Estimates for ideal, clean interfaces

Compound	Theory	Work of separation [J/m²]
Pm-3n V3Ge(100) on Fm-3m LaSb(100)	estimated r2SCAN+rVV10	2.44
CdCl$_2$(0001)/CaGe$_2$O$_5$(010) interface	estimated r2SCAN+rVV10	0.35
NaMgF$_3$(010)/La$_2$TiO$_5$(100) interface	estimated r2SCAN+rVV10	1.35
Ca$_3$GeO(011)/SrGa$_2$Te$_4$(110) interface	estimated r2SCAN+rVV10	1.71